Properties predicted by machine learning for possibly hypothetical materials (not first-principles results).

Ni2Ge on AlAs(001); ML-DFT (r2SCAN); specific interfacial energy 1.15 J m⁻²
single-layer tin selenide/palladium(110) interface; ML-r²SCAN+rVV10 with HSE06 band edges (remark: this method failed a lab check); electron injection barrier 0.75 eV
a-SiO₂/(Ti,Al)Ox/a-HfO₂ (Ti:Al = 75:25 in the interlayer); ML-DFT (r2SCAN) (remark: a learned potential made the glass; this method failed a lab check; the HfO2 is largely crystalline); threshold voltage shift 0.006 V
calcium palladium silicide Ca₄Pd₄Si₃ [C2/c, #15]; ML-revTPSS; estimated band-gap energy 0.00 eV
sodium gadolinium fluoride Na₂GdF₅ [Pnma, #62], 300 K; ML-DFT (r2SCAN); monoisotopic lattice thermal conductivity 1.48 W/m-K
Lu3C2F [Immm]; ML-hybrid DFT (HSE06); estimated band-gap energy 0.16 eV
scandium titanium nitride Sc₈TiN₆ [R3̄, #148], (011̄8) face; ML-DFT-PBEsol; electron work function 2.77 eV
Na4P2Te6 [P1]; ML-r²SCAN+rVV10; modulus of elasticity in shear 7.8 GPa
indium arsenide/Hg₀.₃₇₅Zn₀.₆₂₅S₀.₅Te₀.₅ heterostructure on a (001) GaSb substrate; ML-HSE06 + spin-orbit coupling (remark: this method failed a lab check); CBO (Hg₀.₃₇₅Zn₀.₆₂₅S₀.₅Te₀.₅ relative to InAs) 0.49 eV
single-layer bismuth oxychloride/tin(101) interface; ML-r²SCAN+rVV10 with HSE06 band edges (remark: this method failed a lab check); electron injection barrier -0.25 eV
Li₂BaGeSe₂S₂ [C2, #5]; ML-DFT (r2SCAN); electron effective mass m* 0.53 m_e
magnesium iridium oxide MgIr₃O₆ [C2/m, #12]; ML-hybrid DFT (HSE06); E_f -1.04 eV atom⁻¹
MgPd on an AlGaAs₂(001) substrate; ML-DFT (r2SCAN); specific interfacial energy 0.68 J m⁻²
elemental antimony (Sb) [R3̄m, #166], dilute La impurity; ML-r²SCAN+rVV10; solution energy E_sol (elemental solute reference) -1.26 eV
cobalt iridium silicide CoIr₃Si₂ [P2₁/m, #11]; ML-DFT (r2SCAN); bulk modulus B 262 GPa
Ag alloyed with Li (T = 550 K); ML-DFT (r2SCAN); ΔG_seg at grain boundaries -0.09 eV
Sb₁₀Se₃ [R3̄m, #166]; ML-r²SCAN+rVV10; estimated band-gap energy 0.00 eV
β-Ga2O3/β-Al1.5In0.5O3 on β-Al0.25Ga1.75O3(−201); an ML model of a dielectric-dependent hybrid + spin-orbit coupling (remark: this method failed a lab check); VBO (β-Ga₂O₃ relative to β-Al₁.₅In₀.₅O₃) 0.03 eV
Zn-Cd-In-Bi compound ZnCdInBi₂ [P2/m, #10], (201) face; ML-r²SCAN+rVV10; E_surf 0.46 J m⁻²
Ca-Ir-Rh compound Ca₈Ir₂₁Rh₃ [P3̄m1, #164], (0001) face; ML-DFT-PBEsol; electron work function 2.96 eV
lanthanum erbium oxide La₁₀Er₈O₂₇ [P1, #1]; ML-DFT (r2SCAN); hole effective mass mh* 5.8 m_e
RbAlS2 [Pna21]; ML-DFT (r2SCAN); ε∞ (r2SCAN) 3.56
Ag₈Al₈SeS₁₅ [C2, #5]; ML-DFT (r2SCAN); bulk modulus B 67 GPa
platinum(110) [Fm3̄m]/ruthenium diantimonide (110) [Pnnm] interface; ML-r²SCAN+rVV10 (remark: this method failed a lab check); work of separation 3.24 J m⁻²
Mg2OS [Pmmn]; ML-DFT (r2SCAN) (remark: without LO-TO splitting); maximum zone-center phonon frequency (no LO-TO splitting) 576 cm-1
Zn₂SiZrO₆ [P2₁/c, #14], 300 K; ML-DFT (r2SCAN); monoisotopic lattice thermal conductivity 3.4 W/m-K
Ga₀.₉₃₇₅In₀.₀₆₂₅P/In₀.₁₂₅Al₀.₆₂₅Ga₀.₂₅As₀.₃₇₅P₀.₆₂₅ heterostructure on a (001) GaAs substrate; ML-HSE06 + spin-orbit coupling (remark: this method failed a lab check); CBO (In₀.₁₂₅Al₀.₆₂₅Ga₀.₂₅As₀.₃₇₅P₀.₆₂₅ relative to In₀.₀₆₂₅Ga₀.₉₃₇₅P) -0.01 eV
Ga₃Mo gate electrode on zirconia; ML-DFT (r2SCAN) (remark: a learned potential made the glass; this method failed a lab check); metal gate effective work function 3.96 eV
lutetium titanium oxide Lu₂TiO₅ [Cmcm, #63], Hf atom occupying a Lu lattice site, at the allowed chemical potentials that minimize its formation energy; ML-r²SCAN with HSE06 band edges (remark: further charges may be stable); defect formation enthalpy with the Fermi energy at midgap -1.54 eV
BiInTeS2 [P21/m], Sn on In's site; ML-r²SCAN+rVV10 with HSE06 band edges (remark: further charges may be stable); trap level Et − Ev (+/0) 1.17 eV
non-crystalline Sb-S-Ga-Si (37 at.% S, 9 at.% Ga and 9 at.% Si, balance Sb); ML-r²SCAN+rVV10 (remark: a learned potential made the glass); ΔEf -0.28 eV atom⁻¹
CaGeAg₂ [R3̄m, #166]; ML-r²SCAN+rVV10 (remark: without LO-TO splitting); maximum zone-center phonon frequency (no LO-TO splitting) 198 cm-1